# Output of a DFT surrogate for materials that may not exist

We ran an ML model of a learned potential on amorphous SiAlYON (21.8 at.% Si, 16.2 at.% Al, 2 at.% Y, 37.8 at.% O and 22.2 at.% N) and found that its mass density ρ_m is 2.94 g/cm^3.

When amorphous Ge32Si16Te52 is calculated with an ML model of a learned potential, the mass density ρ_m is 4.85 g/cm^3.

When amorphous SiTiMgON (27.9 at.% Si, 7.1 at.% Ti, 2.2 at.% Mg, 43.9 at.% O and 18.8 at.% N) is calculated with an ML model of a learned potential, the mass density ρ_m is 2.76 g/cm^3.

We ran an ML model of a learned potential on amorphous tantalum silicon aluminum oxide (Ta₀.₃₆Si₀.₃₃Al₀.₃₁O₂.₀₂₅) and found that its mass density ρ_m is 4.22 g/cm^3.

We ran an ML model of a learned potential on amorphous As33Sb7Ge12Te35Se13 and found that its mass density ρ_m is 5.07 g/cm^3.

When amorphous Si66Y34 oxynitride with 30% N is calculated with an ML model of a learned potential, the mass density ρ_m is 3.60 g/cm^3.

We ran an ML model of a learned potential on amorphous SiSrTiON (30.75 at.% Si, 6.45 at.% Sr, 0.76 at.% Ti, 47.15 at.% O and 14.89 at.% N) and found that its mass density ρ_m is 2.87 g/cm^3.

We ran an ML model of a learned potential on amorphous Ta51Si49 oxynitride with 28% N and found that its mass density ρ_m is 5.20 g/cm^3.

We ran an ML model of a learned potential on amorphous SiScON (35 at.% Si, 1.8 at.% Sc, 44.2 at.% O and 19 at.% N) and found that its mass density ρ_m is 2.58 g/cm^3.

When amorphous SiSrMgON (18 at.% Si, 17.1 at.% Sr, 8.8 at.% Mg, 44.3 at.% O and 11.8 at.% N) is calculated with an ML model of a learned potential, the mass density ρ_m is 3.58 g/cm^3.

When amorphous aluminum lanthanum silicon oxide (Al₀.₄₅La₀.₃₈Si₀.₁₇O₁.₅₈₅) is calculated with an ML model of a learned potential, the mass density ρ_m is 4.32 g/cm^3.

When amorphous Ge-Sb-Se-Te (29 at.% Sb, 19 at.% Se and 14 at.% Te, balance Ge) is calculated with an ML model of a learned potential, the mass density ρ_m is 5.34 g/cm^3.

When amorphous SiTaSrScON (15.5 at.% Si, 8.3 at.% Ta, 7.9 at.% Sr, 4.3 at.% Sc, 60.2 at.% O and 3.8 at.% N) is calculated with an ML model of a learned potential, the mass density ρ_m is 4.41 g/cm^3.

We ran an ML model of a learned potential on amorphous C-Se-Te-As-Ga (27 at.% Se, 21 at.% Te, 12 at.% As and 11 at.% Ga, balance C) and found that its mass density ρ_m is 4.49 g/cm^3.

We ran an ML model of a learned potential on amorphous Te-As-Al (25 at.% As and 15 at.% Al, balance Te) and found that its mass density ρ_m is 5.12 g/cm^3.

We ran an ML model of a learned potential on amorphous aluminum silicon scandium tantalum oxide (Al₀.₆₅Si₀.₂₁Sc₀.₁Ta₀.₀₄O₁.₆₄₅) and found that its mass density ρ_m is 3.11 g/cm^3.

We ran an ML model of a learned potential on amorphous SiScON (31.4 at.% Si, 4.7 at.% Sc, 51.7 at.% O and 12.1 at.% N) and found that its mass density ρ_m is 2.55 g/cm^3.

We ran an ML model of a learned potential on amorphous SiYLaON (28.3 at.% Si, 5.4 at.% Y, 2.5 at.% La, 54.2 at.% O and 9.6 at.% N) and found that its mass density ρ_m is 3.13 g/cm^3.

When amorphous Se-As-Ta (31 at.% As and 5 at.% Ta, balance Se) is calculated with an ML model of a learned potential, the mass density ρ_m is 4.36 g/cm^3.

We ran an ML model of a learned potential on amorphous Si80La20 oxynitride with 9% N and found that its mass density ρ_m is 3.18 g/cm^3.

We ran an ML model of a learned potential on amorphous silicon aluminum titanium oxide (Si₀.₇₁Al₀.₁₆Ti₀.₁₃O₁.₉₂) and found that its mass density ρ_m is 2.33 g/cm^3.

When amorphous aluminum silicon strontium oxide (Al₀.₅₆Si₀.₂₅Sr₀.₁₉O₁.₅₃) is calculated with an ML model of a learned potential, the mass density ρ_m is 3.04 g/cm^3.

We ran an ML model of a learned potential on amorphous Si54Ta31Al15 oxide and found that its mass density ρ_m is 3.73 g/cm^3.

We ran an ML model of a learned potential on amorphous SiYSrON (20.4 at.% Si, 15.9 at.% Y, 4.5 at.% Sr, 39 at.% O and 20.1 at.% N) and found that its mass density ρ_m is 4.02 g/cm^3.

When amorphous SiScTiON (14.7 at.% Si, 12.4 at.% Sc, 11.6 at.% Ti, 41.7 at.% O and 19.6 at.% N) is calculated with an ML model of a learned potential, the mass density ρ_m is 3.53 g/cm^3.

When amorphous AlSiYTiON (19.9 at.% Al, 11.3 at.% Si, 4.9 at.% Y, 4.5 at.% Ti, 41 at.% O and 18.4 at.% N) is calculated with an ML model of a learned potential, the mass density ρ_m is 3.32 g/cm^3.

When amorphous S-Sb-Ge-Se (33 at.% Sb, 17 at.% Ge and 5 at.% Se, balance S) is calculated with an ML model of a learned potential, the mass density ρ_m is 4.15 g/cm^3.

We ran an ML model of a learned potential on amorphous S-Sb-Ge (11 at.% Sb and 4 at.% Ge, balance S) and found that its mass density ρ_m is 2.59 g/cm^3.

We ran an ML model of a learned potential on amorphous SiTaON (33.4 at.% Si, 3.3 at.% Ta, 39.9 at.% O and 23.4 at.% N) and found that its mass density ρ_m is 3.17 g/cm^3.

We ran an ML model of a learned potential on amorphous S-As-Ge-Ga (20 at.% As, 13 at.% Ge and 11 at.% Ga, balance S) and found that its mass density ρ_m is 3.17 g/cm^3.

We ran an ML model of a learned potential on amorphous magnesium aluminum silicon oxide (Mg₀.₅Al₀.₃₅Si₀.₁₅O₁.₃₂₅) and found that its mass density ρ_m is 2.81 g/cm^3.

We ran an ML model of a learned potential on amorphous silicon tantalum oxide (Si₀.₆₉Ta₀.₃₁O₂.₁₅₅) and found that its mass density ρ_m is 3.67 g/cm^3.